Estimates, from a fitted model

Columns: ML-estimated band gap E_g [electron-volts]; ML-estimated formation energy [eV/at.]; ML-estimated mean atomic volume [Å³]
KEuCr₂O₈, 1.80 -2.28 15.15
FeSiS₃, 1.78 -0.76 19.03
AgSbSe₂O₇, 3.39 -1.03 14.17
Cu₁.₇₆₅₆Ag₀.₄₄₁₄Zn₁.₀₄₅Sn₁.₀₀₂Se₄, 0.98 -0.47 23.4
Cr2SnPbSe6, 0.57 -0.58 23.4
Tl₂GeSe₃ (Pnma), 1.38 -0.38 29.1
YB₀.₉₅Bi₀.₀₅O₃ (C2/c), 5.11 -3.35 11.35
HfRb₄Se₄, 2.84 -1.50 37.5
As0.9P0.1, 0.59 0.00 22.2
RbInSe₂S₀.₆O₅.₄ (Pnma), 4.15 -1.42 17.24
Sc0.75Al0.25CuS2, 1.88 -1.36 18.12
LaTlTe2, 1.26 -1.25 36.6
Cu₂InBS₄, 2.49 -0.54 17.62
Li4.3Ga0.7TeO6, 4.74 -2.06 9.20
Hg₀.₂₄Zn₀.₇₆Te, 1.29 -0.47 29.2
CaHgSeO, 2.01 -1.62 20.8
Hg₄Sb₃Se₈Cl, 1.45 -0.30 26.9
BiTe3Ge, 0.15 -0.18 32.2
Mg₀.₁Cd₀.₉S, 2.64 -0.85 24.7
Cs₃Sb₁.₄₁Bi₀.₅₉Cl₉ (P321), 2.80 -1.59 33.5
Cs₂HfBr₆, 4.20 -1.98 35.5
Eu5Cd2Sb4.8Yb0.2F, 0.41 -1.31 29.3
Li₁.₈₈₄Ni₀.₀₃₂₆Sc₀.₀₀₅₈O, 4.25 -2.01 8.44
Ca₀.₂OSr₀.₈, 5.56 -3.11 16.33